Read every value below as a machine-learned estimate of what the stated method would give, not as a calculation or measurement. Some random noise has been added.

The entry for an interstitial S atom at the interface between Mo8P5 and Ge(001) (remark: an idealized interface) records the ML-r2SCAN segregation energy per atom (most stable interface position minus a position inside the semiconductor) as -3.39 eV.
The value we adopt for the ML-r2SCAN relaxed adhesion energy (work per area to split the interface, minimized over which surface keeps the impurity) of the interface between NiAl(110) and ZrSi(111) (FeB structure) containing 1.4e15 atoms/cm² of Si (remark: not checked against measurements) is 2.0 J/m2.
Next is N-ended TaN(11-21) (ε-TaN structure) covered first with an amount of Si equivalent to 1/3 ML and then with NiAl(110) (remark: this method has passed no lab check, and failed one on pairs that react), where ML-r2SCAN+rVV10 puts the impurity-modified work of separation at about 2.3 J/m².
For the nearest-neighbour pair of a single Si vacancy and Ca at a site normally held by Si in 4H-SiC, the binding energy (cost of moving the two defects far apart, all species neutral) at the ML-HSE06 level of theory is 2.7 eV.
Checked the ML-r2SCAN interface segregation energy (lowest-energy interface site minus semiconductor bulk site) for Sn on a host lattice site at the interface of Pb on Ge(001) (remark: an idealized interface) and got -0.33 eV.
In ML-HSE06, the binding energy associated with a pair of adjacent defects in silicon comprising an extra C atom between lattice sites and one Mn atom in place of a host Si atom (remark: all defects neutral) is 2.6 eV.
As for an interstitial Na atom and interstitial Sc side by side in θ-Al2O3, the pair binding energy (neutral charge states, negative if unbound) with ML-HSE06 comes out at -0.27 eV.
The ML-HSE06 data give the pair binding energy (neutral charge states, negative if unbound) for Re on the Si sublattice with the Pt interstitial as its nearest neighbour in silicon as about 3.2 eV.
The predicted overall binding energy for a single BiB3V defect in silicon (remark: all defects neutral), using ML-HSE06, is 3.9 eV.
With exchange and correlation described by ML-HSE06, the binding energy (drop in energy from two distant neutral defects to one neutral pair) for the Se-on-Ge substitution immediately neighbouring W at a site normally held by Ge in SiGe, ordered as zinc blende (the real alloy is random) is 1.63 eV.
Within the ML-HSE06 approximation, the interstitial trapping energy (energy before capture minus energy after, neutral charge states throughout) for the Mo interstitial bound to a dopant-vacancy complex of composition N2V in Si (Fd-3m) takes the value 1.88 eV.
